crystal, theory, remark, n-type SBH [eV]
ZrOS(100) (P213) contacted by FeAl3Si2(001) (Pbcn), ML-r2SCAN+rVV10 with HSE06 band edges, this method failed a lab check, 0.6
ZnAl2S4(100) (Fd-3m) contacted by Y3Ge5(011) (Fdd2), ML-r2SCAN+rVV10 with HSE06 band edges, this method failed a lab check, 1.1
Im-3m Nb(100) on R-3m Sb2Te3(0001), ML-r2SCAN+rVV10 with HSE06 band edges, this method failed a lab check, 0.0
BN(0001) (P63/mmc) contacted by ScAs(100) (Fm-3m), ML-r2SCAN+rVV10 with HSE06 band edges, this method failed a lab check, 2.9
"HfO2(101) (P42/nmc) contacted by Y2C(0001) (R-3m), coincidence cell 4", ML-r2SCAN+rVV10 with HSE06 band edges, this method failed a lab check, 1.1
Pm-3m ScPt(110) on P4mm BaTiO3(100), ML-r2SCAN+rVV10 with HSE06 band edges, this method failed a lab check, 0.1
Sb2Se3(100) (Pnma) contacted by Pt(111) (Fm-3m), ML-r2SCAN+rVV10 with HSE06 band edges, this method failed a lab check, 0.8
HfS3(001) (P21/m) contacted by PtSb(10-10) (P63/mmc), ML-r2SCAN+rVV10 with HSE06 band edges, this method failed a lab check, 0.3
RbNdS2(10-14) (R-3m) contacted by ZrC(100) (Fm-3m), ML-r2SCAN+rVV10 with HSE06 band edges, this method failed a lab check; 4f levels left out, 1.2
P-6m2 NbN(10-10) on P63/mmc LiNbO2(0001), ML-r2SCAN+rVV10 with HSE06 band edges, this method failed a lab check, 2.3
SnTe(111) (Fm-3m) contacted by La(0001) (P63/mmc), ML-r2SCAN+rVV10 with HSE06 band edges, this method failed a lab check, 0.1
CaO(100) (Fm-3m) contacted by LuPd(100) (Pm-3m), ML-r2SCAN+rVV10 with HSE06 band edges, this method failed a lab check, 1.4